Values estimated by a neural network for real and hypothetical materials:

[ML-r2SCAN] monoclinic Hf4FeCoN2 (Pm, no. 6): largest intraband plasma frequency = 2.79 eV
[ML-r²SCAN+SOC] Li5ClO6 (C2/m): conduction-electron spin splitting = 0.0 meV
[ML-r²SCAN+U shifted to the HSE06 gap] monoclinic Ni3MoO6 (C2/m, no. 12): refractive index at 589 nm = 2.56
[ML-r2SCAN] cubic Al6NiGa (Pm-3, no. 200): maximum local magnetic moment = 0.270 μB
[ML-r2SCAN] orthorhombic RhNi6Tl5 (Immm, no. 71): DFT+SOC formation energy = 0.16 eV atom⁻¹
[ML-r²SCAN+rVV10 with HSE06 band edges] P63/mmc Sr(10-11) on I4/mmm Bi2O2Se(101) (remark: this method failed a lab check): hole Schottky barrier = 1.63 eV
[ML-r2SCAN] hexagonal CaMgIn (P-62m, no. 189): interband contribution to ε_2 at 5 eV = 3.43
[ML-r²SCAN+rVV10] Sr7CaGe4P4N4 (I4mm): percentage of solar radiation absorbed by an opaque slab = 68.0 %
[ML-r2SCAN] orthorhombic Dy4Hf2Cr2Ga12Rh (Cmcm, no. 63): energy of the lowest plasmon mode = 15.1 eV
[ML-r²SCAN+SOC] cubic Rb2NaTlF6 (Fm-3m, no. 225): r2SCAN band gap with spin-orbit coupling = 4.34 eV
[ML-r2SCAN] hexagonal YZr2ZnSnAs (P-62m, no. 189): average volume per atom = 21.6 A^3/atom
[ML-r²SCAN+rVV10] melt-quenched amorphous 57.8SiO2-26.6SrO-11B2O3-4.6Al2O3 (mol%) (remark: a learned potential made the glass): average bond length d_avg = 1.947 Å